# A fitted model's guesses for possibly hypothetical materials (not calculations)

amorphous 77.3SnO2-12.3La2O3-10.4Al2O3 (mol%) by ML-r2SCAN with HSE06's shift (remark: a learned potential made the glass; this method failed a lab check) → estimated optical band gap Eg from the Tauc plot 3.18 eV
amorphous Ga11In10Se50Te29 by ML-r2SCAN with HSE06's shift (remark: a learned potential made the glass; this method failed a lab check) → estimated optical band gap Eg from the Tauc plot 0.88 eV
amorphous 56.6La2O3-36.1HfO2-7.4Sc2O3 (mol%) by ML-r2SCAN with HSE06's shift (remark: a learned potential made the glass; this method failed a lab check) → estimated optical band gap Eg from the Tauc plot 5.18 eV
a-As23W20Si17Te40 by ML-r2SCAN with HSE06's shift (remark: a learned potential made the glass; this method failed a lab check) → estimated optical band gap Eg from the Tauc plot 1.19 eV
amorphous Sn47Zr30Hf18Si5 oxide by ML-r2SCAN with HSE06's shift (remark: a learned potential made the glass; this method failed a lab check) → estimated optical band gap Eg from the Tauc plot 3.84 eV
amorphous 79ZnO-12WO3-9SnO2 (mol%) by ML-r2SCAN with HSE06's shift (remark: a learned potential made the glass; this method failed a lab check) → estimated optical band gap Eg from the Tauc plot 3.04 eV
amorphous 46.1TiO2-21.2La2O3-32.7ZrO2 (mol%) by ML-r2SCAN with HSE06's shift (remark: a learned potential made the glass; this method failed a lab check) → estimated optical band gap Eg from the Tauc plot 4.51 eV
amorphous 62GeO2-25SiO2-13WO3 (mol%) by ML-r2SCAN with HSE06's shift (remark: a learned potential made the glass; this method failed a lab check) → estimated optical band gap Eg from the Tauc plot 4.91 eV
a-Si0.77Bi0.2Y0.03O0.828N0.705 by ML-r2SCAN with HSE06's shift (remark: a learned potential made the glass; this method failed a lab check) → estimated optical band gap Eg from the Tauc plot 3.75 eV
amorphous Cu58Ti42 oxide by ML-r2SCAN with HSE06's shift (remark: a learned potential made the glass; this method failed a lab check) → estimated optical band gap Eg from the Tauc plot 3.64 eV
a-Si0.6Al0.4O0.79N0.673 by ML-r2SCAN with HSE06's shift (remark: a learned potential made the glass; this method failed a lab check) → estimated optical band gap Eg from the Tauc plot 5.17 eV
a-Ga10Si13Te39Se38 by ML-r2SCAN with HSE06's shift (remark: a learned potential made the glass; this method failed a lab check) → estimated optical band gap Eg from the Tauc plot 0.95 eV
amorphous 48.2SiO2-47.1HfO2-4.7La2O3 (mol%) by ML-r2SCAN with HSE06's shift (remark: a learned potential made the glass; this method failed a lab check) → estimated optical band gap Eg from the Tauc plot 6.03 eV
a-Ge41Hf25S34 by ML-r2SCAN with HSE06's shift (remark: a learned potential made the glass; this method failed a lab check) → estimated optical band gap Eg from the Tauc plot 1.54 eV
amorphous Si67La18Ba9Zr6 oxide by ML-r2SCAN with HSE06's shift (remark: a learned potential made the glass; this method failed a lab check) → estimated optical band gap Eg from the Tauc plot 6.19 eV
amorphous Ge21Sn4S55In20 by ML-r2SCAN with HSE06's shift (remark: a learned potential made the glass; this method failed a lab check) → estimated optical band gap Eg from the Tauc plot 1.48 eV
amorphous 69.8TiO2-26SiO2-4.2Ta2O5 (mol%) by ML-r2SCAN with HSE06's shift (remark: a learned potential made the glass; this method failed a lab check) → estimated optical band gap Eg from the Tauc plot 4.24 eV
amorphous Al70B30 oxynitride with 35% N by ML-r2SCAN with HSE06's shift (remark: a learned potential made the glass; this method failed a lab check) → estimated optical band gap Eg from the Tauc plot 5.06 eV
amorphous 47.1SrO-24.2Al2O3-22.2HfO2-6.5Nb2O5 (mol%) by ML-r2SCAN with HSE06's shift (remark: a learned potential made the glass; this method failed a lab check) → estimated optical band gap Eg from the Tauc plot 4.94 eV
a-Al35S39Te26 by ML-r2SCAN with HSE06's shift (remark: a learned potential made the glass; this method failed a lab check) → estimated optical band gap Eg from the Tauc plot 1.64 eV
a-Nb0.64Si0.36O1.412N0.605 by ML-r2SCAN with HSE06's shift (remark: a learned potential made the glass; this method failed a lab check) → estimated optical band gap Eg from the Tauc plot 3.33 eV
a-Sb46Se29Te25 by ML-r2SCAN with HSE06's shift (remark: a learned potential made the glass; this method failed a lab check) → estimated optical band gap Eg from the Tauc plot 0.78 eV
amorphous 49.7TiO2-29.1BaO-13.3La2O3-7.9Al2O3 (mol%) by ML-r2SCAN with HSE06's shift (remark: a learned potential made the glass; this method failed a lab check) → estimated optical band gap Eg from the Tauc plot 4.67 eV
amorphous 90.7ZrO2-9.3Y2O3 (mol%) by ML-r2SCAN with HSE06's shift (remark: a learned potential made the glass; this method failed a lab check) → estimated optical band gap Eg from the Tauc plot 5.12 eV